ML-HSE gives the (01-12) face of rhombohedral Ca₃SeO₆ (R-3) (from the bulk band edges) an ionization potential of 5.98 eV.
ML-r²SCAN+rVV10 predicts that tetragonal Zn₃Ag₄HgSb₃PO₁₆ (P-42₁m) (remark: without LO-TO splitting) has a highest zone-center phonon of 903 cm-1.
ML-HSE06 + spin-orbit coupling gives the In₀.₃₇₅Al₀.₆₂₅As₀.₄₃₇₅Sb₀.₅₆₂₅–In₀.₃₇₅Al₀.₆₂₅Sb heterointerface (substrate: InP(001)) (remark: this method failed a lab check) a hole barrier from the first layer into the second of -0.40 eV.
ML-r²SCAN predicts that the BAs (110)/WC interface has an interface energy of 2.73 J/m².